Estimates, from a fitted model

For each compound: ML-estimated thermal conductivity [W/(m K)]; ML-estimated formation enthalpy [eV/atom]
LiTiICl4, 0.66 -1.7
Ba2Mg4SnW3, 2.01 -0.04
Ho3NbS7, 0.83 -1.9
Bi2Li6Co, 2.16 -0.43
Li2YbLuF8, 2.86 -4.0
Eu2Ho2Sm2Si6O21, 3.54 -3.5
LiYBi, 6.1 -0.8
B0.5Ga0.5N, 31.3 -0.9
CsHg2Cl5, 0.372 -1.2
Co0.792Ni0.088Na0.1InTe2, 1.19 -0.32
P3Pd, 9.7 -0.33
SrGa4S7, 1.05 -1.2
CdSnN1.72As0.28, 5.7 0.03
LiCaGaP2, 4.96 -0.9
CoAgGe, 20.0 -0.01